formula  symmetry  method  high-frequency dielectric constant ε∞
Cs3In2Cl9  R-3c  ML-r²SCAN and r²SCAN+rVV10  2.9
AlIn2GaGe2O10  C2/m  ML-DFT-r2SCAN  3.6
HgCdSi₂P₄  I4̄  ML-DFT-HSE06  10
Sr₆TiO₈  Fm3̄m  ML-DFT-HSE06  3.3
CaMg₆CoO₈  P2₁/m  ML-DFT-HSE06  3.3
NaTi₃Re₉Si₃O₂₂  P2₁/m  ML-DFT-HSE06  6.5
orthorhombic perovskite NdTiO₃  -  ML-PBEsol+U  5.7
Sc2YbMoO6  P21/c  ML-PBEsol+U  5.9